A (103)-oriented surface of Fe2Pt3Ag in #123 was studied in ML-r²SCAN, where its work function equals 4.89 eV.
glassy (In2O3)0.48(Nb2O5)0.146(ZnO)0.228(WO3)0.146 was studied in ML-r2SCAN with HSE06's shift (remark: a learned potential made the glass; this method failed a lab check), where its predicted Tauc gap equals 3.43 eV.